Estimated by a model fitted to DFT

formula, space group, case, theory, remark, result
c-In2O3, -, complex of a single B atom replacing In and Zn on the In sublattice at nearest-neighbour separation, ML-estimated HSE06, shallow levels aren't counted, +1/0 level below the conduction band minimum 1.86 eV
quartz-type GeO2, -, Sb_Ge-Ti_Ge pair, ML-HSE06, shallow levels aren't counted, distance of the +1/0 level below the conduction band 0.87 eV
diamond cubic Si, Fd-3m, vacancy of Si next to interstitial Cr, estimated HSE06, shallow levels aren't counted, +1/0 level below the conduction band minimum 0.87 eV
anatase TiO2, I41/amd, O replacing a Ti atom paired with W replacing a Ti atom, surrogate HSE06, shallow levels aren't counted, +2/0 transition level relative to the CBM (downward) 0.62 eV
3C-SiC, -, 1NN complex of As substituting for C with Cr on the C sublattice, ML-estimated HSE06, shallow levels aren't counted, transition level below conduction band (+3/+2) 1.62 eV
HfZrO4, Pc, "N_O substitution beside Cu on the Zr site, an ordered alloy", surrogate HSE06, shallow levels aren't counted, CBM-referenced depth of ε(0/-2) 3.02 eV
alpha-quartz SiO2, -, C on O's site next to a vacancy of Si, ML-HSE06, shallow levels aren't counted, -1/-2 transition level relative to the CBM (downward) 2.36 eV
2H-MoS2, P63/mmc, 1NN complex of the F_i defect with the Cl_S substitutional defect, ML-estimated HSE06, shallow levels aren't counted, energy of the 0/-1 transition below the conduction band bottom 0.08 eV
α-Al2O3, -, complex of an interstitial F atom and one S atom in place of a host O atom at nearest-neighbour separation, ML-predicted HSE06, shallow levels aren't counted, transition level below conduction band (+5/+3) 7.97 eV
monoclinic HfO2, -, As on O's site next to F on O's site, surrogate HSE06, shallow levels aren't counted, CBM-referenced depth of ε(+6/+4) 4.2 eV
diamond, -, "complex of ruthenium substituting for carbon and an extra, interstitial carbon atom", ML-HSE06, shallow levels aren't counted, energy of the +2/+1 transition below the conduction band bottom 4.86 eV
zinc-blende GaAs, -, Cl on As's site next to Mn on Ga's site, ML-estimated HSE06, shallow levels aren't counted, ε(+1/0) measured down from the conduction band edge 0.24 eV
2H-AlN, -, V_N defect with a single W atom replacing Al as its nearest neighbour, ML-estimated HSE06, shallow levels aren't counted, transition level below conduction band (+2/+1) 2.88 eV
wurtzite ZnO, P63mc, interstitial Zn next to interstitial Zn, surrogate HSE06, shallow levels aren't counted, +4/+2 thermodynamic level below the CBM 0.54 eV
m-ZrO2, -, complex of substitutional Sn on the Zr site and a single N interstitial at nearest-neighbour separation, ML-HSE06, shallow levels aren't counted, transition level below conduction band (+3/+2) 4.02 eV
HfSiO4, I41/amd, La_Hf substitutional defect with Sc at a site normally held by Si as its nearest neighbour, estimated HSE06, shallow levels aren't counted, transition level below conduction band (+2/+1) 7.2 eV
wurtzite GaN, -, nearest-neighbor pair of a V_Ga vacancy and a Si_Ga substitution, estimated HSE06, shallow levels aren't counted, charge transition level (+1/0) below the conduction band minimum 2.24 eV
cubic Y2O3, Ia-3, complex of gallium replacing an yttrium atom and substitutional zinc on the yttrium sublattice, surrogate HSE06, shallow levels aren't counted, ε(-1/-3) measured down from the conduction band edge 0.46 eV
zircon-type ZrSiO4, -, Cl at an interstitial site paired with a single Si vacancy at nearest-neighbour distance, ML-HSE06, shallow levels aren't counted, energy of the -2/-3 transition below the conduction band bottom 3.47 eV
monoclinic Ga2O3, -, fluorine at an oxygen site next to niobium on the gallium site, surrogate HSE06, shallow levels aren't counted, ε(+3/+2) measured down from the conduction band edge 1.82 eV